Rough figures, taken from calculations and perturbed at random

approximate r²SCAN predicts that diffusion of interstitial Sn in diamond-cubic Ge (q=0) (remark: The lowest form's or the saddle's largest moves, in the smaller cell and then in HSE06, add up to over 0.8 Å, so HSE06's value is less sure) has a 3D migration barrier of 1.3 eV.
approximate HSE06 predicts that a Zn-on-Al substitution paired with a N-on-O substitution in α-Al₂O₃ has a (0/-) acceptor level above the valence band of 1.92 eV.
approximate HSE06 predicts that a Ge-on-Si substitution paired with a C-on-O substitution in quartz (SiO₂) in P3₂21 (remark: C_O–Ge_Si(+3) can rearrange into a lower defect; C_O–Ge_Si(+3) has rearranged away from the named sites; C_O–Ge_Si(+3) may not be converged; C_O–Ge_Si can rearrange into a lower defect; the host may rearrange around C_O–Ge_Si(+3)) has a pairing energy ((C_O–Ge_Si)³⁺ from C_O²⁺ + Ge_Si⁰ + h⁺, energy released on pairing) of 2.18 eV.
approximate HSE06 gives In on Hf's site next to N on O's site in monoclinic HfO2 in P21/c a (3+/+) transition level above the valence band of 2.02 eV.
approximate HSE06 predicts that vacancy-mediated S diffusion on the O sublattice in rutile GeO₂ (q=+2) has a migration barrier within the (0 0 1) plane of 1.95 eV.
approximate HSE06 gives a Si-on-In substitution paired with a Mo-on-In substitution in bixbyite In₂O₃ a pairing energy ((Mo_In–Si_In)³⁺ from Mo_In²⁺ + Si_In⁺, energy released on pairing) of 0.44 eV.
approximate HSE06 gives a H interstitial defect paired with a C-on-O substitution in β-Ga₂O₃ a pairing energy ((C_O–Hᵢ)⁺ from C_O⁰ + Hᵢ⁺, energy released on pairing) of 0.16 eV.
approximate HSE06 gives an O interstitial paired with a Ge-on-La substitution in hexagonal La₂O₃ in P3̄m1 a pairing energy (neutral defects, energy released on pairing) of 1.86 eV.